Estimates for ideal, clean interfaces

Ni3C (10-14) (R-3c) grown on TaO2 (110) (P42/mnm) was studied in estimated r2SCAN+rVV10, where its work of separation equals 2.4 J/m^2.
NbRh3 (100) (Pm-3m) grown on V3Sn (100) (Pm-3n) was studied in estimated r2SCAN+rVV10, where its work of separation equals 4.8 J/m^2.
Tc (0001) (P63/mmc) grown on Mg2Sn (111) (Fm-3m) was studied in estimated r2SCAN+rVV10 (remark: this method failed a lab check: work of separation), where its work of separation equals 2.3 J/m^2.
I4/mcm TiSb2(112) on P-3m1 CaZn2P2(0001) was studied in estimated r2SCAN+rVV10 (remark: this method failed a lab check: work of separation), where its work of separation equals 0.9 J/m^2.
Within estimated r2SCAN+rVV10, the Pb (001)/In2O3 (0001) (corundum structure) interface (remark: this method failed a lab check: a work of adhesion's change between two substrates) is found to have a work of separation of 1 J/m^2.
Within estimated r2SCAN+rVV10, BPO4 (100) (I-4) grown on Sc2Si2O7 (010) (C2/m) is found to have a work of separation of 0.7 J/m^2.
Within estimated r2SCAN+rVV10, P-3m1 Ba5Ta4O15(0001) on P-3m1 HfS2(0001) is found to have a work of separation of 0.4 J/m^2.
Within estimated r2SCAN+rVV10, BaMg2Bi2 (0001) (P-3m1) grown on AgLaOS (102) (P4/nmm) is found to have a work of separation of 1.1 J/m^2.
Ta2N (0001) (P-31m) grown on BaO2 (001) (I4/mmm) was studied in estimated r2SCAN+rVV10 (remark: this method failed a lab check: work of separation), where its work of separation equals 6.1 J/m^2.
Within estimated r2SCAN+rVV10, Pt3Si (110) (C2/m) grown on ZnSnF6 (01-12) (R-3) (remark: this method failed a lab check: work of separation) is found to have a work of separation of 0.5 J/m^2.
GdSb (100) (Fm-3m) grown on CoSn (0001) (P6/mmm) was studied in estimated r2SCAN+rVV10, where its work of separation equals 2.2 J/m^2.
Within estimated r2SCAN+rVV10, TbHg (100) (Pm-3m) grown on HoTe (100) (Fm-3m) is found to have a work of separation of 1.5 J/m^2.
Within estimated r2SCAN+rVV10, the Ga (010)/ZrO2 (210) (polar orthorhombic hafnia structure) interface (remark: this method failed a lab check: a work of adhesion's change between two substrates) is found to have a work of separation of 0.8 J/m^2.
Within estimated r2SCAN+rVV10, SrHg (100) (Pm-3m) grown on La2O2Te (101) (I4/mmm) (remark: this method failed a lab check: work of separation) is found to have a work of separation of 0.8 J/m^2.
NbAs (001) (I41md) grown on ScTaO4 (110) (P2/c) was studied in estimated r2SCAN+rVV10 (remark: this method failed a lab check: work of separation), where its work of separation equals 1.5 J/m^2.
Pd2Ge (11-21) (P-62m) grown on Nb5Ge3 (110) (I4/mcm) was studied in estimated r2SCAN+rVV10, where its work of separation equals 3.5 J/m^2.
I4/mmm La2BiO2(101) on Fm-3m PaAs(100) was studied in estimated r2SCAN+rVV10, where its work of separation equals 1.2 J/m^2.
Within estimated r2SCAN+rVV10, Cu3Au (100) (Pm-3m) grown on FeRh (110) (Pm-3m) is found to have a work of separation of 3.6 J/m^2.
Within estimated r2SCAN+rVV10, the CuPd (110)/VN (110) (rock salt type) interface (remark: this method has passed no lab check, and failed one on pairs that react) is found to have a work of separation of 3.1 J/m^2.
KNdTe2 (10-14) (R-3m) grown on 4H SiC (10-10) was studied in estimated r2SCAN+rVV10, where its work of separation equals 1.2 J/m^2.
Within estimated r2SCAN+rVV10, ZrIr3 (100) (Pm-3m) grown on PdAs2 (100) (Pa-3) is found to have a work of separation of 3.3 J/m^2.